Sr3AlGa3O9 [C2/m]
functional: ML-r²SCAN0
electronic permittivity: 3.00

ZnGeSiO5 [P-1, #2]
functional: ML-HSE06 hybrid DFT
electronic permittivity: 3.25

CsKH14C8O12 [Cc, #9]
functional: ML-HSE06 hybrid DFT
electronic permittivity: 2.35

Bi6MgGe2S14 [P21, #4]
functional: ML-r2SCAN meta-GGA
electronic permittivity: 8.6